Surrogate-model predictions

ML-predicted r²SCAN+rVV10 gives a cubic LaPb3(111)/fcc Al(111) stack a work of separation of 1.33 J/m².
ML-predicted r²SCAN+rVV10 predicts that an orthorhombic Ni2Ge(100)/tetragonal Zr5Te4(100) stack has a work of separation of 1.16 J/m².
ML-predicted r²SCAN+rVV10 gives a cubic TbHg(111)/tetragonal Ti3Ge(110) stack a work of separation of 2.68 J/m².
ML-predicted r²SCAN+rVV10 gives a tetragonal TaTe4(110)/anti-ThCr2Si2-type Gd2BiO2(101) stack a work of separation of 0.69 J/m².
ML-predicted r²SCAN+rVV10 predicts that a cubic TbHg(110)/half-Heusler LiAlGe(110) stack (remark: this method failed a lab check: work of separation) has a work of separation of 1.6 J/m².
ML-predicted r²SCAN+rVV10 predicts that Fe(110)/HfO2(210) (polar orthorhombic hafnia structure) (remark: this method failed a lab check: a work of adhesion's change between two substrates) has a work of separation of 1.55 J/m².
ML-predicted r²SCAN+rVV10 predicts that a B27-TiB(101)/tetragonal Ba2PbO4(112) stack (remark: this method failed a lab check: work of separation) has a work of separation of 4.4 J/m².
ML-predicted r²SCAN+rVV10 gives a L12 NbIr3(111)/hexagonal Pm(0001) stack a work of separation of 3.86 J/m².
ML-predicted r²SCAN+rVV10 gives a tetragonal Sn(110)/trigonal Te(10-10) stack (remark: this method failed a lab check: work of separation) a work of separation of 0.53 J/m².
ML-predicted r²SCAN+rVV10 gives a hexagonal Sc5Si3(10-10)/body-centered tetragonal In(110) stack a work of separation of 2.15 J/m².
ML-predicted r²SCAN+rVV10 predicts that Im-3m Mo(110) on Fm-3m CaTe(100) (remark: this method failed a lab check: work of separation) has a work of separation of 1.43 J/m².
ML-predicted r²SCAN+rVV10 gives a hexagonal Nb3S4(10-10)/cubic LaPb3(110) stack a work of separation of 1.59 J/m².